Machine-learning estimates, not calculations

When sodium sulfide (110) deposited on NaTmS2(10-14) is calculated with ML-estimated r2SCAN+rVV10, the W_sep is 0.59 J/m^2.
We ran ML-estimated r2SCAN+rVV10 on YCo5(11-21) deposited on YbIn(111) and found that its W_sep is 2.85 J/m^2.
When F-43m InP(110) on I-42d CdGeAs2(110) is calculated with ML-estimated r2SCAN+rVV10, the W_sep is 1.51 J/m^2.
When Ni(001) on Ti-ended Ti2AlC(0001) (211 MAX structure) is calculated with ML-estimated r2SCAN+rVV10 (remark: this method has passed no lab check, and failed one on pairs that react), the W_sep is 5.3 J/m^2.
When platinum(111)/tungsten monoboride (110) is calculated with ML-estimated r2SCAN+rVV10 (remark: this method has passed no lab check, and failed one on pairs that react), the W_sep is 4.26 J/m^2.
We ran ML-estimated r2SCAN+rVV10 on LiC(101) deposited on Ga4GeO8(001) and found that its W_sep is 0.87 J/m^2.
We ran ML-estimated r2SCAN+rVV10 on P63/mmc Zn(0001) on R-3m CdCN2(11-20) (remark: this method failed a lab check: work of separation) and found that its W_sep is 0.77 J/m^2.
We ran ML-estimated r2SCAN+rVV10 on fcc cobalt(110) deposited on Ti3Ge(110) and found that its W_sep is 4.16 J/m^2.
When dimolybdenum nitride (100) deposited on Gd2BiO2(103) is calculated with ML-estimated r2SCAN+rVV10, the W_sep is 2.1 J/m^2.
When Fm-3m Pd(110) on Pnnm FeAs2(010) is calculated with ML-estimated r2SCAN+rVV10 (remark: this method failed a lab check: work of separation), the W_sep is 3.35 J/m^2.
When Pmmn TaNi3(010) on Immm Na2PtO2(011) is calculated with ML-estimated r2SCAN+rVV10 (remark: this method failed a lab check: work of separation), the W_sep is 1.21 J/m^2.
We ran ML-estimated r2SCAN+rVV10 on molybdenum mononitride (10-10) deposited on SrPd2(100) and found that its W_sep is 2.57 J/m^2.
When trinickel silicide (100) deposited on tantalum nitride (10-10) [P-6m2] is calculated with ML-estimated r2SCAN+rVV10, the W_sep is 3.27 J/m^2.
When molybdenum monocarbide (10-10) deposited on monoclinic alumina(100) is calculated with ML-estimated r2SCAN+rVV10 (remark: this method failed a lab check: work of separation), the W_sep is 0.95 J/m^2.
When niobium(100) deposited on aluminum(100) is calculated with ML-estimated r2SCAN+rVV10, the W_sep is 3.62 J/m^2.
We ran ML-estimated r2SCAN+rVV10 on zirconium(0001)/tantalum disilicide (0001) (remark: this method has passed no lab check, and failed one on pairs that react) and found that its W_sep is 4.39 J/m^2.
We ran ML-estimated r2SCAN+rVV10 on Fm-3m Cu(111) on R-3m NaErS2(10-14) (remark: this method failed a lab check: work of separation) and found that its W_sep is 1.09 J/m^2.
When tungsten diboride (0001) deposited on scandium antimonide (100) is calculated with ML-estimated r2SCAN+rVV10, the W_sep is 2.9 J/m^2.
We ran ML-estimated r2SCAN+rVV10 on tungsten diselenide (0001) deposited on BaCu2O2(100) and found that its W_sep is 0.57 J/m^2.
We ran ML-estimated r2SCAN+rVV10 on P4/mbm Hf3Si2(110) on R-3c Zr3O(10-11) and found that its W_sep is 3.5 J/m^2.
When TiIr3(100) deposited on tin(110) is calculated with ML-estimated r2SCAN+rVV10, the W_sep is 3.39 J/m^2.
We ran ML-estimated r2SCAN+rVV10 on tetragonal molybdenum dioxide (101) deposited on rhenium(0001) and found that its W_sep is 3.04 J/m^2.
When titanium aluminide (001) deposited on copper dialuminide (110) is calculated with ML-estimated r2SCAN+rVV10, the W_sep is 4.06 J/m^2.
When tantalum diboride (10-12) deposited on yttrium phosphide (100) is calculated with ML-estimated r2SCAN+rVV10, the W_sep is 2.01 J/m^2.